CoCr2O4 (100) on a BaSnO3 (100) substrate; ML-r2SCAN+rVV10 with HSE06 band edges; valence offset (film less substrate): 0.77 eV
Ama2 Sr2GeSe4(010) on P21/m In6S7(101); ML-r2SCAN+rVV10 with HSE06 band edges; valence offset (film less substrate): -0.91 eV
Fm-3m Tl2PtCl6(100) on P3221 SiO2(10-11), fit 2; ML-r2SCAN+rVV10 with HSE06 band edges; valence offset (film less substrate): 2.66 eV
Na2Te (110) on a CaO (100) substrate, lattice match 2; ML-r2SCAN+rVV10 with HSE06 band edges; valence offset (film less substrate): 1.00 eV
Imma SiB3(100) on F-43m AlAs(110); ML-r2SCAN+rVV10 with HSE06 band edges; valence offset (film less substrate): -0.15 eV
LiH (100) on a RbLuS2 (0001) substrate; ML-r2SCAN+rVV10 with HSE06 band edges; valence offset (film less substrate): -3.04 eV
Cu3PSe4 (010) on an AgCl (100) substrate, lattice match 2; ML-r2SCAN+rVV10 with HSE06 band edges; valence offset (film less substrate): 0.88 eV
BaTiSi3O9 (11-20) on a Bi2In4S9 (001) substrate; ML-r2SCAN+rVV10 with HSE06 band edges; valence offset (film less substrate): -2.34 eV
R-3 ZnSnF6(01-12) on Pnna SnWO4(010); ML-r2SCAN+rVV10 with HSE06 band edges; valence offset (film less substrate): -5.60 eV
c-BN (100) on a KZnF3 (110) substrate; ML-r2SCAN+rVV10 with HSE06 band edges; valence offset (film less substrate): 2.62 eV
CuFeO2 (01-12) on an InP (110) substrate; ML-r2SCAN+rVV10 with HSE06 band edges; valence offset (film less substrate): -0.17 eV
R-3m MgAl2Se4(0001) on Pmn21 AgCd2GaS4(010); ML-r2SCAN+rVV10 with HSE06 band edges; valence offset (film less substrate): 0.99 eV
K2HgO2 (001) on a Cu3TaS4 (110) substrate; ML-r2SCAN+rVV10 with HSE06 band edges; valence offset (film less substrate): -0.36 eV
PtS (100) on a MoSe2 (0001) substrate; ML-r2SCAN+rVV10 with HSE06 band edges; valence offset (film less substrate): 0.40 eV
P63/mmc LiNbO2(0001) on P63mc ZnO(10-10); ML-r2SCAN+rVV10 with HSE06 band edges; valence offset (film less substrate): 2.51 eV
BeSe (110) on a MgH2 (110) substrate; ML-r2SCAN+rVV10 with HSE06 band edges; valence offset (film less substrate): 1.77 eV